Estimates from a network trained on simulations for real and hypothetical materials (not simulated directly):

Task: estimate the ML-r²SCAN result for the (010) surface of C10H10Cl2N6O [P-1] (from the bulk band edges).
Answer: ionization potential 5.8 eV